Surrogate-model predictions

Q: What does ML-predicted HSE06 give for the Cl_O-Beᵢ associate in cubic O₃Y₂ (Ia3̄, No. 206)?
A: The binding energy (positive if they attract) (Cl_O(+1) + Be_i(+2) → Cl_O–Be_i(+3)) is -0.42 eV.

Q: What does ML-HSE06 give for Siᵢ migration in diamond-cubic Ge (charge state +2)?
A: The migration barrier is 1.15 eV.

Task: estimate the ML-estimated HSE06 result for Hf on Mo's site next to Se on S's site in 2H-MoS2 (P63/mmc).
Answer: binding energy (positive if they attract) (Hf_Mo(-2) + Se_S(0) → Hf_Mo–Se_S(-2)) -0.01 eV

Q: What does surrogate r2SCAN give for Coᵢ migration in diamond-cubic Si (charge state +2)?
A: The migration barrier is 0.54 eV.

Task: estimate the ML-estimated HSE06 result for La on Al's site next to interstitial Fe in alpha-Al2O3 (R-3c).
Answer: binding energy (positive if they attract) (La_Al(0) + Fe_i(0) + 2 e⁻ → La_Al–Fe_i(-2)) 0.51 eV

Q: What does ML-estimated r2SCAN give for V_N-mediated Mo_N diffusion in WC-type NTa?
A: The migration barrier is 4.84 eV.

Q: What does ML-estimated HSE06 give for the N_O-Ti_La associate in hexagonal La₂O₃ (P3̄m1, No. 164) (remark: shallow levels aren't counted)?
A: The transition level above valence band (-1/-2) is 4.63 eV.

Task: estimate the estimated HSE06 result for the Te_O-Zn_In associate in bixbyite In₂O₃ (Ia3̄, No. 206).
Answer: binding energy (positive if they attract) (Te_O(+4) + Zn_In(+1) → Te_O–Zn_In(+5)) 3.81 eV

Q: What does surrogate HSE06 give for the Mg_Sn-Nb_Sn associate in rutile O₂Sn (P4₂/mnm, No. 136)?
A: The binding energy (positive if they attract) (Mg_Sn(-2) + Nb_Sn(+1) → Mg_Sn–Nb_Sn(-1)) is 1.39 eV.

Task: estimate the estimated HSE06 result for the Ge_Ca-Naᵢ associate in alpha-CaF₂.
Answer: binding energy (positive if they attract) (between neutral defects) 2.33 eV

Q: What does ML-predicted HSE06 give for the Ti_In-Zn_In associate in zinc-blende InP?
A: The binding energy (positive if they attract) (Fermi level at the valence band's top) is 0.31 eV.

Q: What does surrogate HSE06 give for Fe on Zr's site next to Nb on Zr's site in monoclinic ZrO2 (P21/c)?
A: The binding energy (positive if they attract) (Fermi level at the conduction band's bottom) is -0.29 eV.

Task: estimate the ML-predicted r2SCAN result for Al migration by the vacancy mechanism in TiN (Fm-3m) (rock-salt, on N's site, paired with a vacancy of N).
Answer: migration barrier 3.88 eV

Q: What does surrogate HSE06 give for Mg on Al's site next to interstitial Li in wurtzite AlN (P63mc) (remark: shallow levels aren't counted)?
A: The transition level above valence band (+1/0) is 0.17 eV.

Task: estimate the ML-predicted HSE06 result for the Mg_Si-Siᵢ associate in α-quartz O₂Si (P3₂21, No. 154) (remark: shallow levels aren't counted).
Answer: transition level below conduction band (0/-1) 2.18 eV

Task: estimate the ML-estimated HSE06 result for the Sn_Zn-Zr_Zn associate in wurtzite OZn (P6₃mc, No. 186).
Answer: binding energy (positive if they attract) (Sn_Zn(+1) + Zr_Zn(+2) → Sn_Zn–Zr_Zn(+3)) -0.9 eV

Q: What does surrogate HSE06 give for the Li_Ga-Niᵢ associate in α-GaN (remark: shallow levels aren't counted)?
A: The transition level above valence band (-1/-2) is 3.18 eV.

Q: What does surrogate HSE06 give for the P_O-Cᵢ associate in β-Ga₂O₃ (C2/m, No. 12)?
A: The binding energy (positive if they attract) (P_O(-1) + C_i(+1) → P_O–C_i(0)) is 0.88 eV.

Task: estimate the ML-HSE06 result for the P_Si-Beᵢ associate in zinc-blende CSi.
Answer: binding energy (positive if they attract) (Fermi level at mid-gap) -1.09 eV

Task: estimate the ML-estimated HSE06 result for the Nb_Hf-W_Hf associate in polar orthorhombic HfO₂ (Pca2₁, No. 29).
Answer: binding energy (positive if they attract) (Nb_Hf(+1) + W_Hf(0) → Nb_Hf–W_Hf(+1)) 0.16 eV

Q: What does surrogate r2SCAN give for interstitial vanadium diffusion in bixbyite O₃Sc₂ (charge state +5)?
A: The migration barrier is 1.83 eV.

Q: What does surrogate r2SCAN give for Moᵢ migration in α-quartz GeO₂ (charge state +3)?
A: The migration barrier is 1.12 eV.

Task: estimate the ML-predicted HSE06 result for the C_Si-In_Hf associate in hafnon (HfO₄Si) (remark: shallow levels aren't counted).
Answer: transition level above valence band (-1/-3) 6.12 eV

Task: estimate the ML-estimated r2SCAN result for Ptᵢ migration in cuprite Cu₂O (charge state +1).
Answer: migration barrier 0.83 eV

Q: What does estimated HSE06 give for S on O's site next to W on Zn's site in InGaZnO4 (P2/m) (an ordered alloy) (remark: shallow levels aren't counted)?
A: The transition level above valence band (+3/+2) is 2.06 eV.

Q: What does estimated r2SCAN give for Sᵢ migration in wurtzite BeO (charge state -2)?
A: The migration barrier is 2.4 eV.

Task: estimate the ML-estimated HSE06 result for the Na_Zn-Fᵢ associate in zinc-blende SeZn (remark: shallow levels aren't counted).
Answer: transition level above valence band (0/-1) 0.51 eV

Q: What does ML-HSE06 give for Be on C's site next to Be on C's site in C (Fd-3m) (remark: shallow levels aren't counted)?
A: The transition level below conduction band (-2/-3) is 0.35 eV.

Q: What does ML-estimated HSE06 give for V_Ga-mediated Y_Ga diffusion in zinc-blende GaSb (charge state +3)?
A: The migration barrier is 1.93 eV.

Q: What does ML-predicted HSE06 give for the Ga_Hf-Se_O associate in ordered Hf₀.₅Zr₀.₅O₂ (Pc, No. 7) (ordered alloy structure)?
A: The binding energy (positive if they attract) (Ga_Hf(-1) + Se_O(+2) → Ga_Hf–Se_O(+1)) is 1.65 eV.

Task: estimate the ML-r2SCAN result for Cl migration by the vacancy mechanism in AlAs (F-43m) (zinc-blende, on As's site, paired with a vacancy of As, charge +3).
Answer: migration barrier 2.36 eV

Task: estimate the ML-estimated HSE06 result for the Sb_Ti-Tiᵢ associate in anatase O₂Ti.
Answer: binding energy (positive if they attract) (Sb_Ti(+1) + Ti_i(+3) → Sb_Ti–Ti_i(+4)) -0.33 eV